Neural-network predictions:

ZrRh3 (110) [Pm-3m]/VIr3 (110) [Pm-3m] by ML-r²SCAN+rVV10 -> Φ(ZrRh3) − Φ(VIr3) -0.19 eV
LaSn3 (110) [Pm-3m]/Ac (100) [Fm-3m] by ML-r²SCAN+rVV10 -> Φ(LaSn3) − Φ(Ac) 1.42 eV
TiB2 (10-11) [P6/mmm]/ZrN (100) [Fm-3m] by ML-r²SCAN+rVV10 -> Φ(TiB2) − Φ(ZrN) 2.53 eV
YbHg (100) [Pm-3m]/W (100) [Im-3m], coincidence cell 4 by ML-r²SCAN+rVV10 -> Φ(YbHg) − Φ(W) -0.87 eV
CuTe (001) [Pmmn]/TaNi2 (110) [I4/mmm] by ML-r²SCAN+rVV10 -> Φ(CuTe) − Φ(TaNi2) -0.24 eV
Pd3Sn (110) [Pm-3m]/YMg (110) [Pm-3m] by ML-r²SCAN+rVV10 -> Φ(Pd3Sn) − Φ(YMg) 0.65 eV
Pm-3m TiRe(110) on Fm-3m Cu(100), fit 2 by ML-r²SCAN+rVV10 -> Φ(TiRe) − Φ(Cu) 0.22 eV
R-3m Bi(01-12) on Fm-3m Cu(100), fit 4 by ML-r²SCAN+rVV10 -> Φ(Bi) − Φ(Cu) -0.57 eV
Ca (100) [Fm-3m]/Mo5Si3 (110) [I4/mcm] by ML-r²SCAN+rVV10 -> Φ(Ca) − Φ(Mo5Si3) -1.80 eV
P63/mmc PdTe(0001) on I4/mmm MoSi2(110) by ML-r²SCAN+rVV10 -> Φ(PdTe) − Φ(MoSi2) 0.71 eV
I4/mmm MoSi2(101) on Fm-3m TaN(100) by ML-r²SCAN+rVV10 -> Φ(MoSi2) − Φ(TaN) 2.04 eV
Ti2O3 (01-12) [R-3c]/Cu (111) [Fm-3m], coincidence cell 2 by ML-r²SCAN+rVV10 -> Φ(Ti2O3) − Φ(Cu) -1.86 eV
Pmmn TaNi3(100) on P6422 TaSi2(0001) by ML-r²SCAN+rVV10 -> Φ(TaNi3) − Φ(TaSi2) 0.77 eV
Cmcm YGe(001) on Cmcm Zr3AlN(021) by ML-r²SCAN+rVV10 -> Φ(YGe) − Φ(Zr3AlN) -0.71 eV
TmAu (110) [Pm-3m]/Pt3Ge2 (001) [Pnma] by ML-r²SCAN+rVV10 -> Φ(TmAu) − Φ(Pt3Ge2) -1.45 eV
Pnma IrGe(011) on P-6m2 WC(10-10) by ML-r²SCAN+rVV10 -> Φ(IrGe) − Φ(WC) -0.71 eV